Estimated by a model fitted to DFT

| Formula | Method | Remark | W_sep [J/m^2] |
|---|---|---|---|
| P63/mmc NiAs(10-10) on F-43m BeSe(110) | ML-estimated r2SCAN+rVV10 | this method failed a lab check: work of separation | 0.97 |
| orthorhombic ZrGeTe4 (010) deposited on orthorhombic GdScO3 (100) | ML-estimated r2SCAN+rVV10 | - | 0.33 |
| β-Ta2N (11-2-1) deposited on orthorhombic As2SO6 (001) | ML-estimated r2SCAN+rVV10 | this method failed a lab check: work of separation | 1.43 |
| tetragonal WSi2 (110) deposited on cubic YIr2 (100) | ML-estimated r2SCAN+rVV10 | - | 3.93 |
| orthorhombic K2PtS2 (011) deposited on rhombohedral MoS2 (0001) | ML-estimated r2SCAN+rVV10 | - | 0.34 |
| monoclinic Nb6C5 (11-1) deposited on tetragonal CuMnAs (100) | ML-estimated r2SCAN+rVV10 | - | 2.76 |
| orthorhombic YGe (111) deposited on trigonal La2O3 (0001) | ML-estimated r2SCAN+rVV10 | this method failed a lab check: work of separation | 1.34 |
| Fm-3m Rh(110) on P6/mmm YCu5(11-21) | ML-estimated r2SCAN+rVV10 | - | 3.98 |
| orthorhombic Cu2GeTe3 (121) deposited on B2 ThTe (111) | ML-estimated r2SCAN+rVV10 | - | 2.74 |
| P-31c Ti6O(10-10) on P63mc AlN(10-10) | ML-estimated r2SCAN+rVV10 | this method failed a lab check: work of separation | 3.07 |
| Co(0001) on IrO2(100) (rutile structure) | ML-estimated r2SCAN+rVV10 | this method has passed no lab check, and failed one on pairs that react | 3.2 |
| Fm-3m KBr(100) on Pbcm TlF(100) | ML-estimated r2SCAN+rVV10 | - | 0.22 |